Surrogate-model predictions

[ML-predicted r2SCAN] InP, C(P) diffusing via V(P) [0], zinc-blende: energy barrier for diffusion (excluding formation) = 2.19 eV
[surrogate r2SCAN] GeO2, Ca_i [+2], rutile: migration barrier = 0.45 eV
[surrogate r2SCAN] SiC [P63mc], -2 state of N atom at an interstitial site, 4H: migration energy = 2.17 eV
[ML-r2SCAN] tetragonal ZrO2, interstitial Ga atom [+3]: migration barrier = 2.04 eV
[surrogate r2SCAN] bixbyite Y2O3, -2 state of Si in interstitial configuration: diffusion barrier = 1.52 eV
[ML-estimated r2SCAN] Ge, interstitially diffusing Sb in charge state -1, diamond-cubic: diffusion barrier = 0.93 eV
[ML-HSE06] bixbyite Sc2O3, Pt interstitial [0]: migration energy = 1.57 eV
[ML-estimated r2SCAN] zinc-blende ZnTe, W(Zn) diffusing via V(Zn) in charge state +2: migration barrier = 1.82 eV
[surrogate r2SCAN] CaF2, +1 state of mobile interstitial Mo, fluorite-type: hopping barrier for long-range diffusion = 1.82 eV
[estimated r2SCAN] zinc-blende ZnSe, interstitial Si atom carrying total charge -2: migration barrier = 0.95 eV
[ML-r2SCAN] SrTiO3 [I4/mcm], Mo migration by the interstitial mechanism, tetragonal, charge +3: diffusion barrier = 2.4 eV
[estimated r2SCAN] HfO2, Ni interstitial with charge +1, polar orthorhombic: migration energy = 1.7 eV
[ML-estimated HSE06] WSe2, Sn atom at an interstitial site with charge 0, bulk 2H: migration barrier = 1.34 eV
[estimated r2SCAN] Si2N2O [Cmc21], Ga migration by the interstitial mechanism, orthorhombic, charge +3: activation energy for migration = 0.71 eV
[ML-predicted r2SCAN] AlAs, interstitially diffusing W [+1], zinc-blende: rate-limiting migration barrier = 1.39 eV
[ML-estimated HSE06] SiO2 [P3221], Te_int(+1), α-quartz: migration barrier = 0.61 eV